Estimates, from a fitted model

# ML-estimated C11 [GPa]; ML-estimated linear thermal expansion coefficient [10⁻⁶/K]; ML-estimated thermal conductivity k [W/(m K)]
V₀.₂₅P₀.₇₅ | 270, 9.2, 9.5
CsEu₂ClF₄ | 71, 23.5, 1.34
Re₀.₁Mo₀.₉O₃ | 100, 14.6, 4.13
Zn0.61Mn0.45Al1.7848Sc0.1552O4 | 290, 6.7, 5.4
Br9K2Rb3Sn | 22, 38.3, 0.449
Ta₃Si | 340, 6.3, 12.5
Zr₂Al₇ | 200, 13.4, 42.8
cubic GeZn₂ (#225) | 100, 17.5, 25.8